1. Ra2Sr3CaMg2Si4O16 (Pm, no. 6): ML-r2SCAN shifted to the HSE06 gap birefringence value (Δn) at λ = 589 nm 0.0193
2. Zr4PdAl5 (C2/m, no. 12): ML-r2SCAN electrical resistivity times electron mean free path (ρ·λ) for transport along the best axis 15.6 ×10⁻¹⁶ Ω m²